{"formula": "AgYBaTe2S", "sg": "Cmcm, #63", "xc": "ML-r²SCAN+rVV10", "remark": "without LO-TO splitting", "ω_max(Γ) [cm-1]": 245}
{"formula": "TaAlO4", "sg": "C2/m, #12", "xc": "ML-DFT-r2SCAN", "remark": "without LO-TO splitting", "ω_max(Γ) [cm-1]": 960}
{"formula": "Ag2Ca2Se5", "sg": "Pnma, #62", "xc": "ML-r²SCAN+rVV10", "remark": "without LO-TO splitting", "ω_max(Γ) [cm-1]": 240}
{"formula": "KAuO2", "sg": "P21/c", "xc": "ML-DFT-r2SCAN", "remark": "without LO-TO splitting", "ω_max(Γ) [cm-1]": 612}
{"formula": "Y3Si2S8Br", "sg": "C2/c, #15", "xc": "ML-DFT-r2SCAN", "remark": "without LO-TO splitting", "ω_max(Γ) [cm-1]": 576}
{"formula": "CsLa3P3Au3O14", "sg": "P212121, #19", "xc": "ML-DFT-HSE06", "remark": "without LO-TO splitting", "ω_max(Γ) [cm-1]": 1150}
{"formula": "Sc2ZnS4", "sg": "Pnma, #62", "xc": "ML-DFT-r2SCAN", "remark": "without LO-TO splitting", "ω_max(Γ) [cm-1]": 394}
{"formula": "BaPtGeO5", "sg": "C2/c", "xc": "ML-DFT-r2SCAN", "remark": "without LO-TO splitting", "ω_max(Γ) [cm-1]": 793}
{"formula": "In2IrMg", "sg": "Cmcm, #63", "xc": "ML-DFT-r2SCAN", "remark": "without LO-TO splitting", "ω_max(Γ) [cm-1]": 235}
{"formula": "Zr5Sc2O13", "sg": "P2/m, #10", "xc": "ML-r²SCANh", "remark": "without LO-TO splitting", "ω_max(Γ) [cm-1]": 778}
{"formula": "Sr3MgRu2O9", "sg": "P63/mmc", "xc": "ML-DFT-r2SCAN", "remark": "without LO-TO splitting", "ω_max(Γ) [cm-1]": 815}
{"formula": "C4H12O10Sr", "sg": "P-1, #2", "xc": "ML-DFT-r2SCAN", "remark": "without LO-TO splitting", "ω_max(Γ) [cm-1]": 3727}